Machine-learning estimates, not calculations

- rhombohedral LaAlO3, Ca on La's site next to Nb on Al's site: ML-estimated HSE06 pair binding energy for a Fermi level at the conduction band's bottom 0.14 eV
- hafnon, HfSiO4, gallium in place of one hafnium atom next to phosphorus on the hafnium site: ML-estimated HSE06 binding energy (positive if they attract) (Fermi level at mid-gap) 0.6 eV
- HfZrO4 [Pc], Sc on the Hf site paired with Zr replacing a Hf atom, an ordered alloy: ML-HSE06 energy gain upon Sc_Hf(0) + Zr_Hf(0) → Sc_Hf–Zr_Hf(0) 0.03 eV
- zinc-blende SiGe, 1NN complex of a single O atom replacing Si with the K interstitial, an ordered alloy: ML-estimated HSE06 binding energy for O_Si(-1) + K_i(+1) → O_Si–K_i(0) 1.23 eV
- alpha-Al2O3 [R-3c], I_O-K_i pair: ML-estimated HSE06 pair binding energy for a Fermi level at the valence band's top -0.68 eV
- rock-salt MgO, empty Mg lattice site and the Y_Mg substitutional defect side by side: ML-estimated HSE06 binding energy (positive if they attract) (between neutral defects) 6.51 eV
- 2H-AlN, Ga at a site normally held by Al adjacent to Ba at a site normally held by Al: surrogate HSE06 binding energy for Ba_Al(-1) + Ga_Al(0) → Ba_Al–Ga_Al(-1) 0.01 eV
- wurtzite GaN, F atom at an interstitial site beside substitutional As on the Ga sublattice: ML-predicted HSE06 binding energy at E_F = the valence band's top -0.35 eV